ML-r²SCAN predicts that Zr8O15 (zirconium oxide) (space group C2/m, No. 12) has a bulk modulus K of 190 GPa.